| formula | space group | theory | valence-band hole effective mass [m0] |
|---|---|---|---|
| Y3SeI7 | P63mc | ML-r2SCAN+rVV10 | 1.60 |
| ZnGaAlTe3Se | P1 | ML-r2SCAN+rVV10 | 0.54 |